Estimates from a network trained on simulations for materials that may not exist (not calculations).

Within ML-r²SCAN, LiBaGe2 (space group Pnma, #62) is found to have an imaginary part of the dielectric constant due to interband transitions at 0.75 eV of 9.8.
Ca4Pd3Pt (space group Pmm2) was studied in ML-r²SCAN, where its elastic stiffness constant C33 equals 84 GPa.
the CdZnTe2(100) [zincblende (110)]/SnO(001) heterojunction was studied in ML-r²SCAN+rVV10 with HSE06 band edges, where its conduction band discontinuity ΔEc (positive if higher in CdZnTe2) equals 0.79 eV.
Ni on Ti's site in TiSnO4 (space group Cmmm) was studied in ML-r²SCAN, against HSE06's band edges, where its depth ΔE of the deepest defect level from the closer of Ec and Ev equals 1.32 eV.
Ca2La2Ti6Cr3C8 (space group P-4m2, #115) was studied in ML-r²SCAN, where its lowest principal unscreened plasma frequency equals 0.80 eV.
Within ML-r²SCAN+rVV10, K2TaOCl5 (space group I4mm, #107) is found to have an estimated smallest same-k valence-to-conduction gap with SOC of 3.02 eV.
Within ML-r²SCAN, Hf4W2Si3N3 (space group C2/c) is found to have a resistivity scaling figure of merit ρλ for the best axis of 15.5 ×10⁻¹⁶ Ω m².
Within ML-r²SCAN+rVV10, Ca6HfBiPt2Au2 (space group P4/mmm) is found to have a D_calc of 8.00 g/cm³.
Within ML-r²SCAN, ScZnCoPd (space group F-43m) is found to have an imaginary part of the dielectric constant due to interband transitions at 5 eV of 8.6.
Interstitial S in Sn5S6 (space group C2/m) (in the growth that favours it most) was studied in ML-r²SCAN+rVV10 with HSE06 band edges (remark: further charges may be stable), where its formation energy (charge 0, Fermi level at VBM) equals 1.04 eV.
SrLa9Nb4GaSn2 (space group R-3m, #166) was studied in ML-r²SCAN, where its imaginary part of the dielectric constant due to interband transitions at 1 eV equals 41.7.
CsIn3Fe4O13 (space group R32, #155) was studied in ML-r²SCAN+U and HSE06, where its largest longitudinal piezoelectric charge coefficient equals 4.4 pC/N.
Within ML-r²SCAN + spin-orbit coupling, AuGdS2 (space group P2/m, #10) is found to have a spin-splitting coefficient αVB of 0.0000 eV Å.
Ba3OSe2 (space group P-3m1, #164) was studied in ML-HSE06, where its estimated smallest valence-to-conduction band separation at the same k-point equals 2.84 eV.
Sr2In3Zn (space group Cm) was studied in ML-r²SCAN, where its Fermi-surface rms average of vF equals 6.06 ×10⁵ m/s.
Within ML-r²SCAN, CaAl2SiN4 (space group Cmcm) is found to have an estimated derivative of the smallest direct gap with respect to ln V of -0.74 eV.